Neural-network predictions for materials that may not exist.

Q: What does ML-r2SCAN+rVV10 give for Sn5Ge3Se4S4O3 (space group Cmmm) (at 300 K)?
A: The isotopically pure lattice thermal conductivity is 1.09 W m-1 K-1.

Task: estimate the ML-r2SCAN+U result for InWSiO$_{6}$ (space group P$\bar{3}$1c, no. 163) (evaluated at temperature T = 300 K).
Answer: isotopically pure lattice thermal conductivity 10.7 W m-1 K-1

Task: estimate the ML-r2SCAN+U result for Ni$_{2}$AuF$_{6}$ (nickel gold fluoride) (space group P2$_{1}$/c, no. 14) (evaluated at temperature T = 300 K).
Answer: isotopically pure lattice thermal conductivity 3.7 W m-1 K-1

Q: What does ML-r2SCAN meta-GGA give for Na$_{8}$Y$_{8}$TeSe$_{3}$S$_{12}$ (space group Fm$\bar{3}$m, no. 225) (evaluated at temperature T = 300 K)?
A: The isotopically pure lattice thermal conductivity is 2.78 W m-1 K-1.